Machine-learning estimates, not calculations

[estimated r2SCAN+rVV10] antiperovskite Ti₃AlN(110)/tetragonal AgAlSe₂(101) interface (remark: this method failed a lab check: work of separation): W_sep = 2.66 J/m²
[estimated r2SCAN+rVV10] tetragonal Ba₂Nb₅O₉(001)/hexagonal NbAu₂(11-20) interface: W_sep = 1.69 J/m²
[estimated r2SCAN+rVV10] hexagonal Ta₂GaC(0001)/tetragonal ZrAl₃(101) interface: W_sep = 4 J/m²
[estimated r2SCAN+rVV10] tetragonal TiAl(101)/fluorite ThO₂(110) interface (remark: this method failed a lab check: work of separation): W_sep = 1.17 J/m²
[estimated r2SCAN+rVV10] cubic MgAu(111)/1T-PdTe₂(0001) interface: W_sep = 1.28 J/m²
[estimated r2SCAN+rVV10] Au(111) deposited on TaB(101) (CrB type) (remark: this method has passed no lab check, and failed one on pairs that react): W_sep = 2.88 J/m²
[estimated r2SCAN+rVV10] α-V₂C(010)/rhombohedral RbNdSe₂(10-14) interface (remark: this method failed a lab check: work of separation): W_sep = 1.45 J/m²
[estimated r2SCAN+rVV10] Pn-3m Cu2O(110) on Pnma BeAl2O4(010): W_sep = 1.36 J/m²
[estimated r2SCAN+rVV10] Pm-3m Cu3Au(100) on F-43m InP(100) (remark: this method failed a lab check: work of separation): W_sep = 2.62 J/m²
[estimated r2SCAN+rVV10] Pm-3m ScRh3(111) on P63/mmc Cr2AlC(0001): W_sep = 5.46 J/m²
[estimated r2SCAN+rVV10] P63/mmc Co(10-10) on I4/m Nb5Te4(100): W_sep = 1.56 J/m²
[estimated r2SCAN+rVV10] P4/mmm FePt(100) on Pm-3m CuAu3(110): W_sep = 3.38 J/m²